Machine-learning estimates, not calculations

| Compound | Space group | System | Method | Remark | Result |
|---|---|---|---|---|---|
| cubic cadmium telluride | - | vanadium interstitial next to an I atom occupying a Te lattice site | ML-estimated HSE06 | shallow levels aren't counted | (+/2+) level's depth below the conduction band minimum 0.41 eV |
| β-Ga2O3 | - | Fe on the Ga site paired with Mo on the Ga site | ML-HSE06 | shallow levels aren't counted | 0/-1 charge-state transition energy above the VBM 3.84 eV |
| rutile SnO2 | - | Ta on Sn's site next to interstitial Cr | estimated HSE06 | - | fixed-charge binding energy for Ta_Sn(+1) + Cr_i(+3) → Ta_Sn–Cr_i(+4) -1.01 eV |
| 4H-SiC | - | single Cr interstitial as a nearest neighbour of Sn on the C sublattice | ML-HSE06 | - | pair binding energy for a Fermi level at the conduction band's bottom 0.37 eV |
| monoclinic HfO2 | - | one Be atom in place of a host Hf atom next to interstitial Fe | ML-predicted HSE06 | - | reaction energy gain for Be_Hf(-2) + Fe_i(+2) → Be_Hf–Fe_i(0) 2.74 eV |
| zircon-type HfSiO4 | - | Fe_Si-V_O pair | ML-predicted HSE06 | shallow levels aren't counted | ε(-3/-4) − E_V 7.05 eV |
| wurtzite AlN | P63mc | nearest-neighbor pair of a Sr atom occupying an Al site and P replacing an Al atom | ML-HSE06 | - | binding energy (Fermi level at mid-gap) 1.51 eV |
| bixbyite In2O3 | Ia-3 | S on O's site next to Sn on In's site | ML-estimated HSE06 | - | energy released by the reaction S_O(+4) + Sn_In(+1) → S_O–Sn_In(+5) -1.43 eV |
| monoclinic ZrO2 | P21/c | C on O's site next to interstitial N | estimated HSE06 | - | defect-pair binding energy for C_O(+4) + N_i(+1) → C_O–N_i(+5) 2.85 eV |
| diamond cubic Si | Fd-3m | interstitial Na beside interstitial Fe | ML-predicted HSE06 | - | binding energy associated with Fe_i(0) + Na_i(+1) → Fe_i–Na_i(+1) 0.15 eV |
| alpha-Al2O3 | - | P on O's site next to interstitial H | ML-predicted HSE06 | shallow levels aren't counted | thermodynamic +1/0 level above the valence band 2.19 eV |
| α-quartz SiO2 | - | complex of Ge in place of one Si atom and interstitial C | ML-estimated HSE06 | shallow levels aren't counted | transition level above valence band (-1/-2) 5.8 eV |
| Hf0.5Zr0.5O2 in hafnia's polar orthorhombic form, with Hf and Zr in alternate (001) planes | - | Cd_Hf substitution paired with Sc substituting for Hf | surrogate HSE06 | - | defect-pair binding energy for Cd_Hf(0) + Sc_Hf(0) → Cd_Hf–Sc_Hf(0) 0.71 eV |
| bixbyite Y2O3 | - | Ge on Y's site next to interstitial Mn | surrogate HSE06 | shallow levels aren't counted | -2/-3 ionization level above the VBM 5.39 eV |